Properties predicted by machine learning:

When a-Al18.6Si16.8Ti1.1O63.6 is calculated with an ML model of a learned potential, the volumetric mass density is 2.50 g cm⁻³. When a-Si24.8Al11.8La2.8O38.8N21.8 is calculated with an ML model of a learned potential, the volumetric mass density is 3.09 g cm⁻³. When amorphous Ga20Sb12Se37Te31 is calculated with an ML model of a learned potential, the volumetric mass density is 5.18 g cm⁻³. We ran an ML model of a learned potential on amorphous Si45Sc44Sr8Y3 oxynitride with 15% N and found that its volumetric mass density is 3.34 g cm⁻³. When a-Al21.6Ge16.3O56.5N5.6 is calculated with an ML model of a learned potential, the volumetric mass density is 3.39 g cm⁻³. We ran an ML model of a learned potential on amorphous Ga75Sr25 oxide and found that its volumetric mass density is 4.22 g cm⁻³. When amorphous Sb13Te87 is calculated with an ML model of a learned potential, the volumetric mass density is 6.04 g cm⁻³. We ran an ML model of a learned potential on a-GeSiAsTeSe (atomic ratio Ge:Si:As:Te:Se = 3:16:27:28:26) and found that its volumetric mass density is 4.23 g cm⁻³. When a-Si16.7Mg11Y6.1Ti4.2O62 is calculated with an ML model of a learned potential, the volumetric mass density is 3.17 g cm⁻³. When a-Si33.9Ta2.2O45.4N18.5 is calculated with an ML model of a learned potential, the volumetric mass density is 2.90 g cm⁻³. When a-Si23Sr19.6O41.4N16.1 is calculated with an ML model of a learned potential, the volumetric mass density is 3.63 g cm⁻³. When a-As40Ga11S49 is calculated with an ML model of a learned potential, the volumetric mass density is 3.40 g cm⁻³. When a-GeAsSe (atomic ratio Ge:As:Se = 5:47:48) is calculated with an ML model of a learned potential, the volumetric mass density is 4.25 g cm⁻³. When a-Al21.6Mg18.5Si3O56.9 is calculated with an ML model of a learned potential, the volumetric mass density is 2.83 g cm⁻³. When a-GaSiTeS (atomic ratio Ga:Si:Te:S = 9:55:8:28) is calculated with an ML model of a learned potential, the volumetric mass density is 3.16 g cm⁻³. When a-Si32.4Sr1.4O66.2 is calculated with an ML model of a learned potential, the volumetric mass density is 2.28 g cm⁻³. When amorphous Mg oxynitride with 36% N is calculated with an ML model of a learned potential, the volumetric mass density is 2.94 g cm⁻³. We ran an ML model of a learned potential on a-Si18.2Al14.2Sc4O63.6 and found that its volumetric mass density is 2.56 g cm⁻³. When amorphous Ge90Al10 oxide is calculated with an ML model of a learned potential, the volumetric mass density is 3.11 g cm⁻³. When a-Si14Ti14Mg7.9O64 is calculated with an ML model of a learned potential, the volumetric mass density is 3.12 g cm⁻³. We ran an ML model of a learned potential on a-GaSiSbSe (atomic ratio Ga:Si:Sb:Se = 8:6:25:61) and found that its volumetric mass density is 4.75 g cm⁻³. We ran an ML model of a learned potential on amorphous As27Ge13Si7Ga49Se4 and found that its volumetric mass density is 4.75 g cm⁻³. We ran an ML model of a learned potential on a-AsS (atomic ratio As:S = 62:38) and found that its volumetric mass density is 3.53 g cm⁻³. We ran an ML model of a learned potential on a-Sc17.1Al10.6Si10.2O62 and found that its volumetric mass density is 3.12 g cm⁻³.